Machine-learning estimates, not calculations

{"compound": "SiTe2 (10-10) on top of V2AlC (10-10)", "method": "surrogate r²SCAN+rVV10", "interface separation energy [J m-2]": 1.4}
{"compound": "Fd-3m LuIr2(100) on P4/mmm FePt(100)", "method": "surrogate r²SCAN+rVV10", "interface separation energy [J m-2]": 4.2}
{"compound": "IrO2 (101) on top of SrNb2O6 (101)", "method": "surrogate r²SCAN+rVV10", "remark": "this method failed a lab check: work of separation", "interface separation energy [J m-2]": 1.4}
{"compound": "Fm-3m K2Te(111) on R3m InSe(0001)", "method": "surrogate r²SCAN+rVV10", "interface separation energy [J m-2]": 0.2}
{"compound": "Pm-3m ScAl3(111) on P63/mmc Na3As(10-10)", "method": "surrogate r²SCAN+rVV10", "remark": "this method failed a lab check: work of separation", "interface separation energy [J m-2]": 0.7}
{"compound": "Zr (0001)/rock salt-structured TiC (110)", "method": "surrogate r²SCAN+rVV10", "remark": "this method has passed no lab check, and failed one on pairs that react", "work of interfacial separation per unit area [J m-2]": 5}
{"compound": "K (100) on top of Si3Ge (112) [diamond structure (110)]", "method": "surrogate r²SCAN+rVV10", "remark": "this method failed a lab check: work of separation", "interface separation energy [J m-2]": 1.3}
{"compound": "cubic CuI (110) on top of Zn2SnO4 (001) [spinel (100)]", "method": "surrogate r²SCAN+rVV10", "interface separation energy [J m-2]": 0.8}
{"compound": "PbI2 (0001) on top of BaWO4 (001)", "method": "surrogate r²SCAN+rVV10", "interface separation energy [J m-2]": 0.3}
{"compound": "Ti2AlC (0001) on top of Ca2Sn (001)", "method": "surrogate r²SCAN+rVV10", "remark": "this method failed a lab check: work of separation", "interface separation energy [J m-2]": 2}
{"compound": "Fm-3m Ni(111) on P63/mmc InSe(0001)", "method": "surrogate r²SCAN+rVV10", "remark": "this method failed a lab check: work of separation", "interface separation energy [J m-2]": 1.1}
{"compound": "Pt2B (0001) on top of cubic BN (111)B", "method": "surrogate r²SCAN+rVV10", "remark": "this method failed a lab check: work of separation", "interface separation energy [J m-2]": 1.9}